Estimates, from a fitted model

For each compound: ML-estimated band gap [eV]; ML-estimated highest phonon frequency [THz]; ML-estimated high-frequency dielectric constant; ML-estimated characteristic Debye temperature [kelvin]; ML-estimated shear modulus [gigapascals]
Ba0.75Sr0.25FBiS2: 1.09, 10.4, 9.0, 214, 24.2
Rh0.15Ho0.85Al3F12: 6.25, 21.9, 1.83, 517, 52
H6Ge2Se: 4.23, 70.8, 3.79, 196, 6.3
orthorhombic Mg1.84AlNi0.16O3F (space group #62): 5.49, 24.6, 2.56, 766, 94
As0.7Ta1.3PtSe7: 0.95, 8.85, 12.0, 182, 18.9
hexagonal MgTe0.59Se0.41 (space group #186): 3.40, 8.91, 4.75, 217, 14.0
Ag2EuGeO4 (space group I-42m): 2.06, 20.7, 4.42, 248, 26.5
K0.92Rb0.08PrS2: 3.55, 7.54, 4.59, 274, 25.6
Cd12Si17(B4O29)2: 5.35, 37.9, 2.92, 527, 58
KGaO3: 3.99, 25.6, 2.69, 330, 22.2
CaCu2SiS4: 3.06, 15.8, 5.8, 328, 26.4
K10Cd4Sn4S17: 2.70, 10.8, 4.13, 204, 11.2
O7RbSe2Ta: 4.50, 27.9, 3.48, 264, 23.0
In2K3P3S12: 2.63, 17.3, 4.40, 214, 10.6
CaO2: 5.22, 26.9, 3.05, 556, 56
CdAs1.46Ge0.54: 0.48, 8.19, 13.6, 223, 25.2
RbAgZrS3: 1.82, 10.1, 6.4, 220, 20.8
LiLa(CO3)2: 6.66, 45.0, 2.95, 437, 34.2
orthorhombic CuBiSF2 (space group #63): 1.57, 12.3, 6.9, 245, 28.0
K2Ce(AsO4)2: 2.67, 26.9, 2.88, 323, 24.2
Gd2Te2.94S0.06: 0.76, 5.45, 12.2, 197, 26.6
Mg2SnSe4: 1.77, 9.04, 6.1, 243, 22.5
Ga3GeAg3Se8: 1.87, 8.94, 7.1, 200, 18.0
Li1.85Rb0.15Se: 3.62, 11.9, 4.01, 338, 22.6